Estimated by a model fitted to DFT

According to ML-predicted HSE06, the first-neighbour pair formed by one N atom in an interstitial position and one Co atom in an interstitial position in rutile GeO2 [P42/mnm] has a binding energy associated with Co_i(+2) + N_i(+1) → Co_i–N_i(+3) of 0 eV.
At the ML-predicted HSE06 level, Cu replacing a Ge atom next to P on the Si site in zinc-blende SiGe [F-43m] (an ordered alloy) shows a pair binding energy at total charge 0 of 0.92 eV.
According to ML-HSE06, a single C atom replacing N adjacent to one Sn atom in place of a host B atom in h-BN [P63/mmc] has a binding energy of the neutral pair of 3.49 eV.
According to ML-estimated HSE06, Ca on Ga's site next to interstitial Fe in zinc-blende GaP [F-43m] has a binding energy (positive if they attract) (Fermi level at the valence band's top) of 0.62 eV.
At the ML-HSE06 level, the nearest-neighbour configuration of the N-on-O substitution and a vacancy left by a missing O atom in monoclinic HfO2 [P21/c] shows a binding energy of the +6 complex of -1.09 eV.
At the ML-predicted HSE06 level, a complex of Ga substituting for In and Ga substituting for P at nearest-neighbour separation in zinc-blende InP shows a reaction energy gain for Ga_In(0) + Ga_P(+1) → Ga_In–Ga_P(+1) of 0.46 eV.
At the ML-estimated HSE06 level, Cl on O's site next to Y on La's site in A-La2O3 shows a complex binding energy for total charge -1 of 0.48 eV.
According to ML-HSE06, a nearest-neighbor pair of a H_i interstitial and a Sn atom occupying a Zn site in zinc-blende ZnS has an energy released by the reaction Sn_Zn(+2) + H_i(+1) → Sn_Zn–H_i(+3) of -0.89 eV.
At the surrogate HSE06 level, the V_O-F_i pair in monoclinic ZrO2 shows a binding energy for E_F pinned at the conduction band's bottom of 0.51 eV.
At the estimated HSE06 level, the Cl_As-Zn_Ga complex in zinc-blende GaAs shows a pair binding energy for a Fermi level at mid-gap of 1.01 eV.
According to ML-predicted HSE06, Ag on C's site next to B on Si's site in 4H-SiC [P63mc] has a pair binding energy at total charge 0 of 2.4 eV.
At the ML-predicted HSE06 level, Sb on Sc's site next to interstitial Cr in cubic Sc2O3 [Ia-3] shows a complex binding energy, Sb_Sc(+2) + Cr_i(+1) → Sb_Sc–Cr_i(+3) of -0.32 eV.
At the estimated HSE06 level, a nearest-neighbor pair of a Co interstitial and Nb on the In site in c-In2O3 shows a complex binding energy, Nb_In(+2) + Co_i(+1) + e⁻ → Nb_In–Co_i(+2) of -0.56 eV.
At the ML-predicted HSE06 level, a Ti_Al substitution beside Fe substituting for Al in theta-Al2O3 [C2/m] shows an association energy for Fe_Al(0) + Ti_Al(0) → Fe_Al–Ti_Al(0) of 0.49 eV.
According to ML-predicted HSE06, a complex of a Se_N substitution and W on the Ga site in wurtzite GaN has a binding energy (attraction positive) for Se_N(+1) + W_Ga(+3) → Se_N–W_Ga(+4) of -1.7 eV.
According to surrogate HSE06, the 1NN complex of an extra Cr atom between lattice sites with the Cr interstitial in silicon has a complex binding energy with E_F at mid-gap of 0.26 eV.
At the ML-predicted HSE06 level, a single Ta atom replacing Ca immediately neighbouring the B-on-Ca substitution in fluorite CaF2 shows a neutral binding energy of 2.2 eV.
According to ML-HSE06, Si on C's site next to interstitial Cr in cubic diamond (C) has a binding energy (positive if they attract) (Fermi level at the conduction band's bottom) of 0.93 eV.
At the ML-estimated HSE06 level, the 1NN complex of substitutional Al on the Zr site with Sr on the Hf sublattice in HfZrO4 [Pc] (an ordered alloy) shows a binding energy of the neutral pair of 1.35 eV.
At the surrogate HSE06 level, a complex of substitutional Mn on the Al sublattice and a V_N vacancy in wurtzite AlN [P63mc] shows a binding energy for Mn_Al(-1) + v_N(+1) → Mn_Al–v_N(0) of 1.52 eV.
According to ML-predicted HSE06, the In_Si-Na_Si complex in β-Si3N4 [P63/m] has a binding energy of the complex formed via In_Si(0) + Na_Si(+1) → In_Si–Na_Si(+1) of 0.83 eV.
At the ML-HSE06 level, the Hf_Ga-W_Ga pair in CuAu-type InGaAs2 (an ordered alloy) shows a binding energy (Fermi level at the conduction band's bottom) of -0.15 eV.
At the ML-HSE06 level, P on Zn's site next to Re on Zn's site in zincite (ZnO) shows an energy gain upon P_Zn(+3) + Re_Zn(+2) → P_Zn–Re_Zn(+5) of -2.04 eV.
At the estimated HSE06 level, a complex of a P atom occupying a Si site and a Zn atom occupying a Si site in low quartz (SiO2) shows a binding energy in the neutral charge state of 6.29 eV.
According to ML-predicted HSE06, Cd on Y's site next to Si on Y's site in bixbyite Y2O3 has a binding energy (positive if they attract) (between neutral defects) of 4.68 eV.
According to ML-HSE06, the 1NN complex of In substituting for Ga with Ni on the Ga sublattice in β-Ga2O3 has a binding energy (positive if they attract) (between neutral defects) of -0.01 eV.
According to ML-HSE06, Al substituting for Sn paired with substitutional Mg on the Sn sublattice in rutile SnO2 has a charge-neutral pair binding energy of 1.01 eV.
At the estimated HSE06 level, C at an O site paired with a Se atom occupying an O site in Si2N2O [Cmc21] shows a binding energy (positive if they attract) (C_O(-1) + Se_O(0) → C_O–Se_O(-1)) of 0.39 eV.
According to estimated HSE06, Be on Zn's site next to interstitial C in zinc-blende ZnSe [F-43m] has a neutral-state association energy of 0.64 eV.
According to ML-HSE06, the Re_Ti-Sb_Sr pair in tetragonal SrTiO3 has a binding energy of the pair in charge state +1 of 0.21 eV.
At the surrogate HSE06 level, the first-neighbour pair formed by one Sn atom in place of a host W atom and Li at an interstitial site in tungstenite (WS2) [P63/mmc] shows a binding energy at E_F = mid-gap of 1.03 eV.
At the surrogate HSE06 level, the nearest-neighbour pair of the I_As substitutional defect and an extra Na atom between lattice sites in cubic BAs shows a binding energy at E_F = mid-gap of -0.79 eV.